Surrogate-model predictions for real and hypothetical materials (not calculations).

[ML-r2SCAN+rVV10 with HSE06 band edges] P63/mmc Ru(0001) on Cc Cu2SiS3(010) (remark: this method failed a lab check): ΦBn = 1.23 eV
[ML-r2SCAN meta-GGA] CeTa2Ni2GeN5 (R3m): ΔEf = -0.89 eV/atom